Estimates for ideal, clean interfaces

BaHCl (001) [P4/nmm] grown on CaSO₄ (010) [Cmcm] / ML-r2SCAN+rVV10 / interfacial work of separation: 0.24 J m-2
Pd (111) coating on NbSi₂ (0001) / ML-r2SCAN+rVV10 (remark: this method has passed no lab check, and failed one on pairs that react) / interfacial work of separation: 4.34 J m-2
ZnSiO₃ (110) [C2/c] grown on AgYTe₂ (001) [P-42₁m] / ML-r2SCAN+rVV10 / interfacial work of separation: 0.89 J m-2
TiN (001) coating on InTaO₄ (−111) / ML-r2SCAN+rVV10 (remark: this method failed a lab check: a work of adhesion's change between two substrates) / interfacial work of separation: 1.51 J m-2
CuInS₂ (101) [I-42d] grown on AlNbO₄ (001) [C2/m] / ML-r2SCAN+rVV10 / interfacial work of separation: 0.34 J m-2
Fm-3m Ac(100) on P63/mmc Ru2B3(10-12) / ML-r2SCAN+rVV10 / interfacial work of separation: 3.23 J m-2
Ta (110) coating on BaWO₄ (001) / ML-r2SCAN+rVV10 (remark: this method failed a lab check: a work of adhesion's change between two substrates) / interfacial work of separation: 1.68 J m-2
R-3m PdCoO2(0001) on P4/mbm RbAlF4(001) / ML-r2SCAN+rVV10 (remark: this method failed a lab check: work of separation) / interfacial work of separation: 0.41 J m-2
WN (0001) [P-6m2] grown on Ta₃Al₂C (100) [P4₁32] / ML-r2SCAN+rVV10 / interfacial work of separation: 5.96 J m-2
Ga (100) [Cmce] grown on Ba₃SnO (111) [Pm-3m] / ML-r2SCAN+rVV10 / interfacial work of separation: 1.69 J m-2
Mg₂Si (110) [Fm-3m] grown on Sr₂GeSe₄ (100) [Ama2] / ML-r2SCAN+rVV10 / interfacial work of separation: 0.69 J m-2
PtSn (10-10) [P6₃/mmc] grown on Zr (10-11) [P6₃/mmc] / ML-r2SCAN+rVV10 / interfacial work of separation: 3.26 J m-2
Ti₈C₅ (01-12) [R-3m] grown on InGaAs₂ (001) [P-4m2] [zincblende (100)] / ML-r2SCAN+rVV10 (remark: this method failed a lab check: work of separation) / interfacial work of separation: 2.26 J m-2
LaZn₅ (0001) [P6/mmm] grown on MnIr (112) [P4/mmm] / ML-r2SCAN+rVV10 / interfacial work of separation: 3.52 J m-2
ScSi (111) [Cmcm] grown on HfC (100) [Fm-3m] / ML-r2SCAN+rVV10 / interfacial work of separation: 2.17 J m-2
Fm-3m Au(111) on C2/m HgCdO2(100) / ML-r2SCAN+rVV10 (remark: this method failed a lab check: work of separation) / interfacial work of separation: 0.97 J m-2
KHoS₂ (10-14) [R-3m] grown on Ba₂PbO₄ (112) [I4/mmm] / ML-r2SCAN+rVV10 / interfacial work of separation: 0.75 J m-2
R-3m PtCoO2(0001) on Ibam Ba2ZnSb2(010) / ML-r2SCAN+rVV10 (remark: this method failed a lab check: work of separation) / interfacial work of separation: 2.72 J m-2
P63/mmc Sr(0001) on Pm-3n Nb3Ge(110) / ML-r2SCAN+rVV10 / interfacial work of separation: 2.14 J m-2
Fm-3m VH2(111) on Fm-3m CaSe(100) / ML-r2SCAN+rVV10 (remark: this method failed a lab check: work of separation) / interfacial work of separation: 0.46 J m-2
Ga₂O₃ (0001) [R-3c] grown on GaSb (111)B [F-43m] / ML-r2SCAN+rVV10 / interfacial work of separation: 1.23 J m-2
ZrS₃ (001) [P2₁/m] grown on ZrO₂ (100) [P4₂/nmc] / ML-r2SCAN+rVV10 / interfacial work of separation: 0.58 J m-2
NbRu (111) [P4/mmm] grown on HgIn (01-12) [R-3m] / ML-r2SCAN+rVV10 / interfacial work of separation: 2.91 J m-2
MoTe₂ (001) [P2₁/m] grown on Ta₂C (10-10) [P-3m1] / ML-r2SCAN+rVV10 / interfacial work of separation: 1.91 J m-2
Au(111) on WO3(010) (monoclinic tungsten trioxide structure) / ML-r2SCAN+rVV10 (remark: this method failed a lab check: a work of adhesion's change between two substrates) / interfacial work of separation: 0.38 J m-2
TiTe₂ (0001) [P-3m1] grown on Hf₅Si₃ (0001) [P6₃/mcm] / ML-r2SCAN+rVV10 / interfacial work of separation: 1.94 J m-2
ThN (100) [Fm-3m] grown on HfMo₂ (100) [Fd-3m] / ML-r2SCAN+rVV10 / interfacial work of separation: 3.65 J m-2
IrO₂ (100) [P4₂/mnm] grown on MgWO₄ (010) [P2/c] / ML-r2SCAN+rVV10 (remark: this method failed a lab check: work of separation) / interfacial work of separation: 1.03 J m-2
La (001) coating on RuO₂ (110) / ML-r2SCAN+rVV10 (remark: this method has passed no lab check, and failed one on pairs that react) / interfacial work of separation: 4.85 J m-2
LaB₆ (111) [Pm-3m] grown on AlTi₄N₃ (0001) [P6₃/mmc] / ML-r2SCAN+rVV10 / interfacial work of separation: 3.97 J m-2
Sn (100) [I4₁/amd] grown on TaON (11-1) [P2₁/c] / ML-r2SCAN+rVV10 (remark: this method failed a lab check: work of separation) / interfacial work of separation: 0.66 J m-2
Pnma HfSi(001) on Pnma IrGe(011) / ML-r2SCAN+rVV10 / interfacial work of separation: 2.75 J m-2